Predictions of a model fitted to DFT for materials that may not exist (not simulated directly):

- Ba2YLi5S6 (Pccm): ML-r2SCAN meta-GGA vibrational frequency with the highest IR intensity 282 cm-1
- Sr2RhAuAl4 (Amm2): ML-r2SCAN meta-GGA reflectivity for light of wavelength 650 nm 58 %
- Ag5InGa2 (Immm): ML-r2SCAN meta-GGA plasma frequency along the direction where it is highest 7.4 eV
- Hf2Sc3ZnC5 (Imm2): ML-r2SCAN meta-GGA reflectivity for light of wavelength 550 nm 40 %
- N3AgAl2O8 (P-3m1): ML-r2SCAN+U shifted to the HSE06 gap refractive index for 589 nm light polarised normal to the c axis 1.7
- RaPdGeSe5 (C2/c): ML-r2SCAN with spin–orbit coupling k-linear conduction-band spin-splitting coefficient 0.000 eV Å
- CdAg4Sb2 (R-3m): ML-r2SCAN meta-GGA vm 1.2 km/s
- K2Sn4Mn2Co4O15 (Imm2): ML-r2SCAN+U and HSE06 highest shear-mode piezoelectric charge coefficient 6 pC/N